Neural-network predictions for known or invented materials (not first-principles results):

| crystal | space group | case | theory | remark | result |
|---|---|---|---|---|---|
| Ga2RhSn2 | C2/m | - | ML-r²SCAN | - | predicted E_gap 0.00 eV |
| Fm-3m NaCl(110)/Fm-3m CaSe(100) junction | - | - | ML-r2SCAN+rVV10 | this method failed a lab check | work of separation per unit area 0.46 J m-2 |
| LaYIn2S6 | P21/m | - | ML-GGA-PBEsol | - | elastic shear modulus 33.6 GPa |
| amorphous Ga42Te33S25 | - | - | ML-r2SCAN with HSE06's shift | a learned potential made the glass; this method failed a lab check | predicted Tauc gap 1.27 eV |
| CoMn2N8Sr8 | C2/m | - | ML-r²SCAN | - | intrinsic resistivity at 300 K 128 μΩ·cm |
| Be3CoSe4 (11-20) | P3m1 | - | ML-r2SCAN+rVV10 | - | ionization potential (IP) 5.71 eV |
| amorphous 68.8B2O3–14.7K2O–16.5SiO2 (mol%) | - | - | ML-r2SCAN+rVV10 | a learned potential made the glass | dens. 2.08 g/cm^3 |
| LaO4ScSr | Pnnm | - | ML-r²SCAN | - | ε(0) 26.1 |
| ordered AlSb0.125As0.875 | F-43m | - | ML-r2SCAN+rVV10 | - | bulk modulus B0 75 GPa |
| amorphous Er0.6In0.4O1.5/GaN interface | - | - | ML-r2SCAN with hybrid band edges | a learned potential made the glass; this method failed a lab check; 4f levels left out | conduction band discontinuity (Er0.6In0.4O1.5 minus GaN) -0.29 eV |
| CdCu2SiSe3S | Cmc21 | (100) surface, from the bulk band edges | ML-HSE | - | ionization potential (IP) 5.55 eV |
| I41md NbP(101) on Cmc21 Si2N2O(100) | - | - | ML-r2SCAN+rVV10 with HSE06 band edges | this method failed a lab check | barrier height ΦBn 3.83 eV |
| HfS2 (hafnium disulphide) | R-3m | N-for-S substitution, in the growth that favours it most | ML-r2SCAN+rVV10 with HSE06 band edges | further charges may be stable | formation energy with the Fermi level at midgap 1.12 eV |
| amorphous Hf0.9Sr0.1O1.63N0.18 on GaN | - | - | ML-r2SCAN with hybrid band edges | a learned potential made the glass; this method failed a lab check | conduction band discontinuity (Hf0.9Sr0.1O1.63N0.18 minus GaN) 1.75 eV |
| MnNi37O38 | R-3 | - | ML-HSE | - | predicted E_gap 3.83 eV |
| K0.5Ag0.5TaO3–SrSnO3 heterointerface grown on BaSnO3(001) | - | - | an ML model of a dielectric-dependent hybrid + spin-orbit coupling | this method failed a lab check | valence band offset (K0.5Ag0.5TaO3 relative to SrSnO3) 0.71 eV |